Surrogate-model predictions

Q: What does estimated r2SCAN+rVV10 give for Ti3O(0001)/VNi3(112)?
A: The work of separation is 5.32 J/m².

Task: estimate the estimated r2SCAN+rVV10 result for YGe3(010)/ScPtSb(100) (remark: this method failed a lab check: work of separation).
Answer: work of separation 2.03 J/m²

Task: estimate the estimated r2SCAN+rVV10 result for HgIn(10-14)/LaMg2(110).
Answer: work of separation 2.08 J/m²

Task: estimate the estimated r2SCAN+rVV10 result for a film of TiN(001) on α-silicon nitride-type Si3N4(10−10) (remark: this method failed its lab check).
Answer: work of separation 1.67 J/m²